# Machine-learning estimates for real and hypothetical materials (not calculations)

With ML-DFT (r2SCAN), we obtain for SrGa2Sn [Pnma] an ω_p of 2.7 eV.
Calculations on Au3In on top of InAs (110) with ML-DFT (r2SCAN) yield an interfacial energy of 0.4 J/m2.
With ML-DD-RSH-CAM, we obtain for Y on Te's site in OsTe2 [Pnnm] (remark: further charges may be stable) a (0/-) level relative to the valence band maximum of 0.1 eV.
With ML-DFT (r2SCAN), we obtain for monoclinic CaCrS4 [C2/m, monoclinic] a formation energy per atom of -1.0 eV per atom.
With ML-hybrid DFT (HSE06), we obtain for the (331) facet of orthorhombic InO4W [Cmmm, orthorhombic] (from the bulk band edges) an ionization potential (IP) of 6.2 eV.
Calculations on the (100) surface of CaSr2TiO5 [Immm] (from the bulk band edges) with ML-hybrid DFT (HSE06) yield an ionization potential (IP) of 5.0 eV.
With ML-r2SCAN+D3, we obtain for amorphous germanium-arsenic-antimony-tellurium-sulfur (11 at.% Ge, 7 at.% As, 31 at.% Sb, 29 at.% Te and 22 at.% S) (remark: a learned potential made the glass) a ΔE_f of -0.1 eV per atom.
Calculations on a-Sr26.9Zr17.2O45.3N10.6 with ML-r2SCAN with HSE06's shift (remark: a learned potential made the glass; this method failed a lab check) yield a predicted Tauc optical gap of 3.5 eV.
With ML-DFT (r2SCAN), we obtain for the (110) facet of monoclinic magnesium pyroarsenate [C2/m, monoclinic] an ionization potential (IP) of 8.0 eV.
With ML-r2SCAN+rVV10 with HSE06 band edges, we obtain for Fm-3m Al(111) on R-3m SrCN2(01-12) (remark: this method failed a lab check) a Schottky barrier to the conduction band of 1.4 eV.
With ML-DFT (r2SCAN), we obtain for iron-nickel-titanium-boron metallic glass (49 at.% Fe, 29 at.% Ni, 5 at.% Ti and 17 at.% B) (remark: a learned potential made the glass) a material density of 7.6 g/cm^3.
With ML-DFT (r2SCAN), we obtain for tetragonal CaMgO4Te [I41/amd, tetragonal] a modulus of rigidity (G) of 35 GPa.
Calculations on crystalline PdRe on amorphous Al2O3 with ML-DFT (r2SCAN) (remark: a learned potential made the glass) yield an unrelaxed interfacial separation energy per unit area of 1.7 J/m2.
With ML-r2SCAN+rVV10, we obtain for the (001) facet of tetragonal Mg2OY [P4/mmm, tetragonal] a vacuum work function of 3.1 eV.
With ML-HSE06+SOC, we obtain for the interface of In0.875Al0.125As0.5P0.5 with InxAl1−xAs (x = 0.3125), coherently strained to (001)-oriented InP (remark: this method failed a lab check) a ΔE_v (In0.875Al0.125As0.5P0.5 relative to In0.3125Al0.6875As) of 0.1 eV.
With an ML model of a dielectric-dependent hybrid+SOC, we obtain for the interface of KNbO3 with NaTaxSb1−xO3 (x = 0.25), coherently strained to (001)-oriented BiGa0.75In0.25O3 (remark: this method failed a lab check) a ΔE_v (KNbO3 relative to NaTa0.25Sb0.75O3) of 0.6 eV.